At the ML-r2SCAN+rVV10 shifted to the HSE06 gap level, orthorhombic S7H5Pd2NO2 (P212121) shows a V-number of 6.8.